# Predictions of a model fitted to DFT

formula  space group  system  theory  remark  donor level (+1/0) above Ev [eV]
cubic cesium hexachloropalladate(IV)  Fm-3m, #225  H_i  ML-r2SCAN with HSE06 band edges  further charges may be stable  1.41
cubic GeAs4Se8  F-43m, #216  Ge_i  ML-DFT-HSE06  further charges may be stable  0.88
cubic zirconium vanadate  Pa-3, #205  Va_O  ML-DD-RSH-CAM  further charges may be stable  5.18
orthorhombic yttrium orthovanadate  Cmcm, #63  Zr_Y  ML-r2SCAN with HSE06 band edges  further charges may be stable  3.81
monoclinic holmium cadmium sulfide Ho4CdS7  Cm, #8  P_S  ML-r2SCAN+rVV10 with HSE06 band edges  further charges may be stable; 4f levels left out  0.61
trigonal selenium  P3_121, #152  Cl_Se  ML-DFT-HSE06  further charges may be stable  0.53
Mg2SnGeN4  Pmn21  interstitial H  ML-r2SCAN with HSE06 band edges  further charges may be stable  2.67
triclinic C11H8IN3O2  P-1, #2  Ti_H  ML-DD-RSH-CAM  further charges may be stable  2.18
orthorhombic magnesium zinc sulfide MgZn2S3  Imm2, #44  Al_Mg  ML-DFT-HSE06  further charges may be stable  3.66
monoclinic palladium(II) nitrate  P2_1/c, #14  Cl_O  ML-DFT-HSE06  further charges may be stable  0.80
La4SbO4I  C2/m  interstitial O  ML-DFT-HSE06  further charges may be stable  0.03
orthorhombic Ag2GeS3  Cmc2_1, #36  Ni_Ge  ML-r2SCAN with HSE06 band edges  further charges may be stable  0.18
cubic copper niobium telluride Cu3NbTe4  P-43m, #215  Mg_Cu  ML-DFT-HSE06  further charges may be stable  1.03
orthorhombic nickel aluminum oxide Ni5Al6O14  Pmma, #51  F_Ni  ML-r2SCAN with HSE06 band edges  further charges may be stable  0.95
ZnRh2Se4  Fd-3m  Th on Rh's site  ML-DFT-HSE06  further charges may be stable  1.27
CaGe4O9  C2  Mn on Ge's site  ML-DFT-HSE06  further charges may be stable  1.60
rhombohedral K3B6O10Br  R3m, #160  S_O  ML-r2SCAN with HSE06 band edges  further charges may be stable  1.24
orthorhombic Sr7GeN6  Pbcn, #60  S_N  ML-DFT-HSE06  further charges may be stable  2.21
monoclinic Hg5Cu2Ga2Rb4S11  C2/c, #15  Mn_Ga  ML-r2SCAN with HSE06 band edges  further charges may be stable  0.50
tetragonal hafnium orthosilicate  I4_1/amd, #141  Ni_Hf  ML-PBE0  further charges may be stable  0.52
orthorhombic aluminum tin oxide Al4SnO7  Pmn2_1, #31  vanadium dopant on an Al site  ML-DFT-HSE06  further charges may be stable  1.65
tetragonal magnesium mercury cadmium sulfide MgHgCd2S4  I-42m, #121  Ag_Hg  ML-DFT-HSE06  further charges may be stable  0.11
Cd3Te2Se  Cc  Mg on Cd's site  ML-DFT-HSE06  further charges may be stable  0.01
tetragonal palladium(II) sulfide  P4_2/m, #84  Li_i  ML-DD-RSH-CAM  further charges may be stable  0.79
tetragonal CdCu2SiTe4  I-42m, #121  Cd_Cu  ML-r2SCAN+rVV10 with HSE06 band edges  further charges may be stable  1.28
tetragonal silver magnesium aluminum oxide AgMg2AlO4  I-42m, #121  Mg_Ag  ML-DFT-HSE06  further charges may be stable  2.94
tetragonal calcium gold oxide CaAu2O4  I4_1/a, #88  H_i  ML-DD-RSH-CAM  further charges may be stable  2.87
In2Ge3O2  P-421m  Ge vacancy  ML-DFT-HSE06  further charges may be stable  0.24
orthorhombic cesium silver niobium sulfide Cs2AgNbS4  Fddd, #70  Cl_S  ML-DFT-HSE06  further charges may be stable  1.90
orthorhombic In4HfGeO10  Pbcm, #57  N_O  ML-DFT-HSE06  further charges may be stable  0.94
tetragonal ZnZrP2O8  I-4m2, #119  O_i  ML-DFT-HSE06  further charges may be stable  1.21
monoclinic titanium iridium bismuth phosphide Ti2Ir2BiP  Pm, #6  Vac_P  ML-r2SCAN with HSE06 band edges  further charges may be stable  0.44